README: all listed values are machine-learned estimates of what the stated method would give and should not be cited as calculations or measurements. Some random noise has been added.

The surrogate r2SCAN value of the segregation energy per atom (most stable interface position minus a position inside the semiconductor) for the Fe_i defect placed at the Al (fcc)-on-Si(110) interface (remark: an idealized interface) is about -2.6 eV.
The surrogate HSE06 defect-pair binding energy (all species neutral, positive for attraction) for the nearest-neighbour pair of the F_i defect and Na occupying one Ge site in germanium is about 1.9 eV.
Within surrogate r2SCAN, the segregation energy per atom (most stable interface position minus a position inside the semiconductor) for a single N interstitial where amorphous CaO meets Si(001) (remark: an idealized interface; a learned potential made the glass) comes to -1.54 eV.
For Pt on the B sublattice and an interstitial F atom on neighbouring sites in bulk hexagonal BN, surrogate HSE06 gives the defect-pair binding energy (all species neutral, positive for attraction) as about 1.4 eV.
